Estimated by a model fitted to DFT

- CuAu-I ordered InGaAs2 (P-4m2), Hf on Ga's site next to a vacancy of As, an ordered alloy: ML-predicted HSE06 hybrid DFT (remark: shallow levels aren't counted) ε(+/0) − Ev 0.44 eV